Estimates for ideal, clean interfaces

{"formula": "Pm-3m VTc(110) covered by Fd-3m ZrW2(110)", "xc": "ML-estimated r2SCAN+rVV10", "W_sep [J m-2]": 5.28}